Machine-learning estimates, not calculations

compound	space group	system	method	remark	result
alpha-quartz silica	-	defect pair of a substitutional Ge impurity at the Si site and vanadium at an interstitial site	surrogate HSE	shallow levels aren't counted	transition level above valence band (+2/+1) 2.84 eV
monoclinic hafnium oxide	P21/c	Fe_Hf-Zr_Hf associate	ML-HSE	-	binding energy (positive if they attract) (Fe_Hf(-1) + Zr_Hf(0) → Fe_Hf–Zr_Hf(-1)) 0 eV
SiC	P63mc	Re migration by the vacancy mechanism, 4H, on Si's site, paired with a vacancy of Si, charge 0	ML-predicted r²SCAN	-	migration barrier 4.37 eV
β-gallium oxide	C2/m	Li_Ga-Te_O associate	ML-estimated HSE	-	binding energy (positive if they attract) (Li_Ga(-2) + Te_O(0) → Li_Ga–Te_O(-2)) 0.63 eV
rutile (titanium dioxide)	-	Mo_Ti-H_i associate	surrogate HSE	shallow levels aren't counted	transition level above valence band (+1/0) 3.17 eV
gallium nitride	P63mc	As_i migration, wurtzite, net charge +5	ML-predicted r²SCAN	-	migration barrier 2.09 eV
theta-alumina	-	Hf_Al-P_O associate	estimated HSE	shallow levels aren't counted	transition level above valence band (+5/+4) 0.08 eV
CoSi2	Fm-3m	O migration by the vacancy mechanism, fluorite-type, on Co's site, paired with a vacancy of Co	estimated r²SCAN	-	migration barrier 3.67 eV
zirconia	P42/nmc	diffusion of the Al_Zr-V_Zr complex, tetragonal, net charge -5	ML-r²SCAN	-	migration barrier 2.63 eV
ZrSiO4	I41/amd	Li on Si's site next to N on O's site	ML-HSE	-	binding energy (positive if they attract) (between neutral defects) 3.24 eV
cubic yttrium oxide	-	Hf_Y-Sn_Y associate	ML-estimated HSE	shallow levels aren't counted	transition level below conduction band (+2/0) 1.96 eV
wurtzite zinc oxide	P63mc	Lu_Zn-Y_Zn associate	estimated HSE	-	binding energy (positive if they attract) (between neutral defects) -0.43 eV
2H-aluminum nitride	-	In_Al-N_i associate	estimated HSE	shallow levels aren't counted	transition level above valence band (+2/+1) 0.65 eV
zinc-blende gallium arsenide	-	Ag_Ga-Li_Ga associate	surrogate HSE	shallow levels aren't counted	transition level above valence band (-1/-2) 0.41 eV
diamond cubic silicon	-	B_Si-Be_i associate	estimated HSE	-	binding energy (positive if they attract) (Fermi level at mid-gap) 1 eV
diamond-cubic Ge	Fd-3m	vacancy of Ge next to interstitial Co	surrogate HSE	shallow levels aren't counted	transition level above valence band (-1/-2) 0.44 eV
IGZO	P2/m	Ge_Zn-Sb_Zn associate, an ordered alloy	ML-estimated HSE	-	binding energy (positive if they attract) (Ge_Zn(+2) + Sb_Zn(+3) → Ge_Zn–Sb_Zn(+5)) -1.71 eV